Rough figures, taken from calculations and perturbed at random.

System: the complex formed by a zinc monovacancy and a zinc monovacancy in InGaZnO4 (P2/m, monoclinic, modeled as an ordered alloy) (remark: v_Zn–v_Zn(-4) may not be converged; v_Zn–v_Zn can rearrange into a lower defect); functional: approximate r2SCAN meta-GGA; ΔE relative to the closest pair (lowest found, q = -4, d = 4.68 Å): 0.12 eV.
Using approximate r2SCAN+rVV10 with HSE06 band edges, we find that the band offset VBM(Ag2O) − VBM(AlF3) for Pn-3m Ag2O(110) on top of R-3c AlF3(10-14) is 8.86 eV.
For a system consisting of Hf solute in hcp Co at 600 K, the approximate r2SCAN meta-GGA free energy of solute segregation to grain boundaries is about -0.5 eV.
The approximate r2SCAN+rVV10 with HSE06 band edges result for the band offset CBM(LaAlO3) − CBM(InS) of R-3c LaAlO3(10-14) on top of Pnnm InS(100) is 2.09 eV.
The table lists the approximate HSE06 hybrid DFT metastable (0/-) charge transition level below the CBM for the complex formed by a carbon substitutional on oxygen and a carbon substitutional on oxygen in m-ZrO2 (remark: a level of C_O–C_O may be missing) as 1.20 eV.
What does approximate r2SCAN meta-GGA give for the vacancy formation energy E_f of vacancy-mediated silicon diffusion on the nickel sublattice in Ni (Fm-3m, cubic, fcc)? 1.39 eV.
